# Surrogate-model predictions

ML-HSE gives the (010) Ba₂HfSe₃S surface in Immm, orthorhombic (from the bulk band edges) an ionization energy of 5.77 eV.